Surrogate-model predictions

We ran ML-predicted r²SCAN+rVV10 on the Tl (0001)/C-ended antiperovskite-type Ti3AlC (111) interface (remark: this method has passed no lab check, and failed one on pairs that react) and found that its W_sep is 1.69 J m⁻².
We ran ML-predicted r²SCAN+rVV10 on a P6/mmm HfB2 (11-20)/Pm-3m YZn (100) junction and found that its W_sep is 3.66 J m⁻².
We ran ML-predicted r²SCAN+rVV10 on I4/m Hf5Te4(100) on Ibam Ti6Ge5(010) and found that its W_sep is 1 J m⁻².
We ran ML-predicted r²SCAN+rVV10 on Fd-3m YRh2(100) on Fm-3m CeO2(110) (remark: this method failed a lab check: work of separation) and found that its W_sep is 2.36 J m⁻².
When a Fm-3m DyH2 (110)/I41/a SrMoO4 (112) junction is calculated with ML-predicted r²SCAN+rVV10 (remark: this method failed a lab check: work of separation), the W_sep is 1.25 J m⁻².
When CuZn(110) on ZrO2(−111) (baddeleyite structure) is calculated with ML-predicted r²SCAN+rVV10 (remark: this method failed a lab check: a work of adhesion's change between two substrates), the W_sep is 0.84 J m⁻².
When a Fddd TiSi2 (010)/F-43m GaSb (110) junction is calculated with ML-predicted r²SCAN+rVV10 (remark: this method failed a lab check: work of separation), the W_sep is 1.37 J m⁻².
We ran ML-predicted r²SCAN+rVV10 on a P63/mmc Dy (10-11)/F-43m BeSe (111)A junction (remark: this method failed a lab check: work of separation) and found that its W_sep is 1.97 J m⁻².